Estimates, from a fitted model

Columns: ML-estimated highest phonon frequency [cm^-1]; ML-estimated Debye characteristic temperature [K]; ML-estimated average atomic volume [Å³]; ML-estimated Young's modulus E [GPa]; ML-estimated thermal conductivity [W/m·K]
Ta2Fe4SO11: 989, 390, 12.20, 120, 2.07
TmIrZn: 225, 230, 18.37, 120, 19.9
CsBrCl6: 416, 130, 30.9, 11, 0.57
Cu2MgMoO6: 918, 360, 12.60, 90, 2.55
Sr1.8Ba0.2ZnSi2O7: 1010, 470, 13.82, 120, 2.08
Lu2MgMnO6: 682, 460, 10.80, 230, 2.74
MgCd2SeO6: 817, 390, 12.29, 120, 2.82
Rb2NaIn0.99Ce0.01F6: 502, 300, 16.33, 57, 2.05